Surrogate-model predictions for real and hypothetical materials:

## β-Ga1.5In0.5O3/β-AlGa0.75In0.25O3 heterojunction, (−201) orientation, at the in-plane lattice constant of β-AlGaO3
an ML model of a dielectric-dependent hybrid + SOC results
remark: this method failed a lab check
valence band offset (β-In0.5Ga1.5O3 relative to β-AlIn0.25Ga0.75O3): 0.41 eV

## AlV3O9 in C2/c, Sc on O's site, in the growth that favours it most
ML-r2SCAN with HSE06 band edges results
remark: further charges may be stable
E_form (EF at midgap): 3.34 eV